Estimated by a model fitted to DFT

formula, space group, case, functional, remark, result
diamond, -, interstitial Be atom and the Ga-on-C substitution side by side, surrogate HSE06, shallow levels aren't counted, transition level above valence band (+1/0) 0.79 eV
MgO, Fm-3m, nearest-neighbor pair of Zr substituting for Mg and Br substituting for O, ML-predicted HSE06, -, binding energy (positive if they attract) (Br_O(+1) + Zr_Mg(0) → Br_O–Zr_Mg(+1)) 0.52 eV
BN, F-43m, "K_B + V_B complex in charge state -5, zinc-blende", ML-HSE06, -, hopping barrier for long-range diffusion 3.67 eV
β-Si3N4, -, nearest-neighbor pair of Ti in place of one Si atom and Te on the N site, ML-estimated HSE06, -, "energy lowering upon pairing, Te_N(-1) + Ti_Si(-2) → Te_N–Ti_Si(-3) 0.4 eV"
cubic BAs, -, missing As atom beside a Na atom occupying a B site, ML-predicted HSE06, -, binding energy (positive if they attract) (Fermi level at the conduction band's bottom) 1.9 eV
HfO2, Pca21, "Re_Hf-V_Hf pair with charge -1, polar orthorhombic", ML-predicted r2SCAN, -, migration energy 3.01 eV
rhombohedral LaAlO3, -, complex of Be in place of one La atom and Mg substituting for Al, ML-predicted HSE06, shallow levels aren't counted, +1/0 charge-state transition energy above the VBM 0.43 eV
4H-SiC, -, 1NN complex of one F atom in place of a host C atom with one Mg atom in place of a host C atom, ML-HSE06, -, neutral binding energy 3.95 eV
zinc-blende GaSb, -, Mg on Ga's site next to Sc on Ga's site, estimated HSE06, -, complex binding energy for total charge -1 0 eV
rutile SnO2, -, 1NN complex of Ba occupying one Sn site with a single Na atom replacing Sn, surrogate HSE06, -, "complex binding energy, Ba_Sn(-2) + Na_Sn(-3) → Ba_Sn–Na_Sn(-5) -1.73 eV"
bixbyite In2O3, Ia-3, "As on O's site next to interstitial vanadium (V, which isn't a vacancy)", surrogate HSE06 hybrid DFT, shallow levels aren't counted, transition level above valence band (+2/+1) 2.45 eV
CaF2, Fm-3m, "vacancy-mediated gallium diffusion, fluorite-type, on F's site, paired with a vacancy of F, charge +5", ML-estimated r2SCAN, -, migration enthalpy 2.17 eV
InGaZnO4, P2/m, "substitutional lutetium on the gallium sublattice paired with selenium replacing an oxygen atom, an ordered alloy", ML-predicted HSE06, -, binding energy of the neutral pair -0.05 eV
Ga2O3, C2/m, "interstitial Ta atoms in the +4 charge state, β-phase", estimated r2SCAN, -, diffusion barrier 1.41 eV
wurtzite BeO, -, "diffusing Pd interstitials, q = 0", ML-estimated r2SCAN, -, rate-limiting migration barrier 0.63 eV
wurtzite ZnO, P63mc, Al on Zn's site next to N on O's site, ML-estimated HSE06, -, fixed-charge binding energy (q = 0) 0.85 eV
wurtzite GaN, -, single Hf atom replacing Ga paired with the Li_Ga substitutional defect at nearest-neighbour distance, surrogate HSE06, -, binding energy (positive if they attract) (Hf_Ga(+1) + Li_Ga(-2) → Hf_Ga–Li_Ga(-1)) 1.19 eV
Cu2O, Pn-3m, "argon migration by the interstitial mechanism, cuprite, charge 0", surrogate r2SCAN, -, kinetic barrier to long-range diffusion 0.56 eV
monoclinic ZrO2, P21/c, "Ga on Zr's site next to interstitial vanadium (V, which isn't a vacancy)", ML-HSE, shallow levels aren't counted, double acceptor level (1-/2-) above E_v 4.79 eV
WSe2, P63/mmc, "Sn interstitial in charge state +2, bulk 2H", surrogate r2SCAN, -, rate-limiting migration barrier 1.46 eV
sapphire (Al2O3), -, P_O-Cu_i complex, ML-estimated HSE06, -, binding energy (positive if they attract) (P_O(+5) + Cu_i(+2) → P_O–Cu_i(+7)) -2.7 eV
Y3Al5O12, -, "Br in interstitial configuration carrying total charge -1, garnet", ML-estimated r2SCAN, -, migration barrier 1.06 eV
elemental silicon, -, complex formed by a substitutional Sb dopant and interstitial vanadium, ML-HSE, -, E_b for E_F at midgap (energy cost of separating the pair) -0.2 eV
bixbyite scandia, Ia3̄, "diffusion of interstitial vanadium, doubly positive", surrogate DFT-HSE06, -, migration barrier 2.18 eV